Output of a DFT surrogate for real and hypothetical materials (not calculations):

1. Bi3La9Ni2S28Si4 (Cm): ML-r2SCAN transverse wave speed cT 2.36 km s⁻¹
2. Li3Na2P3Sn (Cmce): ML-r2SCAN+rVV10 transverse wave speed cT 3.19 km s⁻¹
3. Pd2Pt3Ge2 (C2/m): ML-r2SCAN transverse wave speed cT 1.55 km s⁻¹
4. F6GaLa (R-3m): ML-r2SCAN transverse wave speed cT 2.72 km s⁻¹
5. La6In2SiS14 (C2): ML-r2SCAN+rVV10 transverse wave speed cT 2.52 km s⁻¹
6. Ir2LaY (Pmn2_1): ML-r2SCAN transverse wave speed cT 1.65 km s⁻¹
7. GeNiSr (P2_13): ML-r2SCAN transverse wave speed cT 2.23 km s⁻¹
8. F24Mg4Mo6Pt3 (P-1): ML-r2SCAN transverse wave speed cT 2.09 km s⁻¹
9. AlIr4La2Se3 (P-4m2): ML-r2SCAN transverse wave speed cT 2.15 km s⁻¹
10. MgS6Sn5 (C2/m): ML-r2SCAN+rVV10 transverse wave speed cT 2.55 km s⁻¹
11. GaLaSi (I4_1md): ML-r2SCAN transverse wave speed cT 3.10 km s⁻¹
12. Pd9AgSb2 (P4/mmm): ML-r2SCAN transverse wave speed cT 1.98 km s⁻¹
13. Ir2RhS3Zn3 (P-62m): ML-r2SCAN transverse wave speed cT 2.40 km s⁻¹
14. CoO6TaZn2 (P2_1/m): ML-r2SCAN+U transverse wave speed cT 3.40 km s⁻¹
15. In13La (Fm-3c): ML-r2SCAN transverse wave speed cT 1.22 km s⁻¹
16. La4MgPt8Sc3 (P4/mmm): ML-r2SCAN transverse wave speed cT 1.51 km s⁻¹
17. Sc3Ti5 (Cmmm): ML-r2SCAN transverse wave speed cT 3.13 km s⁻¹
18. B2CaLaPd2Pt6 (P6/mmm): ML-r2SCAN transverse wave speed cT 2.29 km s⁻¹
19. InLa5Sc4 (P4/mmm): ML-r2SCAN transverse wave speed cT 2.13 km s⁻¹
20. Ba2Ga9Ir6Mg10Zn3 (Amm2): ML-r2SCAN transverse wave speed cT 2.34 km s⁻¹
21. Ag9O50Ru9TiZr (R3): ML-r2SCAN+U transverse wave speed cT 2.18 km s⁻¹
22. Zn2BeRhO6 (P21/c): ML-r2SCAN transverse wave speed cT 3.61 km s⁻¹
23. BaNi4P4S20 (P-1): ML-r2SCAN+U transverse wave speed cT 2.28 km s⁻¹
24. sodium disulfide (I4/mcm): ML-r2SCAN+rVV10 transverse wave speed cT 2.85 km s⁻¹